Machine-learning estimates, not calculations

When Pnnm NiSb2(010) on P4/mbm Mo3B2(110) is calculated with ML-r2SCAN+rVV10, the work of separation W_sep is 2.86 J m⁻².

When P4/mmm FeNi(101) on P63mc CdSe(0001)A is calculated with ML-r2SCAN+rVV10 (remark: this method failed a lab check: work of separation), the work of separation W_sep is 1.5 J m⁻².

When hexagonal TaSi₂(10-10) on top of cubic Fe₄N(110) is calculated with ML-r2SCAN+rVV10, the work of separation W_sep is 4.65 J m⁻².

We ran ML-r2SCAN+rVV10 on P63/mmc Ti3Al(0001) on P6/mmm AlB2(0001) and found that its work of separation W_sep is 6.09 J m⁻².

We ran ML-r2SCAN+rVV10 on orthorhombic Ag₂GeS₃(100) on top of hexagonal MoTe₂(0001) and found that its work of separation W_sep is 0.33 J m⁻².

When tetragonal YB₄(100) on top of hexagonal CdS(0001)A is calculated with ML-r2SCAN+rVV10 (remark: this method failed a lab check: work of separation), the work of separation W_sep is 2.06 J m⁻².

When tetragonal Fe₂B(101) on top of cubic Si(100) is calculated with ML-r2SCAN+rVV10 (remark: this method failed a lab check: work of separation), the work of separation W_sep is 3.41 J m⁻².

We ran ML-r2SCAN+rVV10 on F-43m GaSb(110) on Pm-3m LaAlO3(110) and found that its work of separation W_sep is 0.58 J m⁻².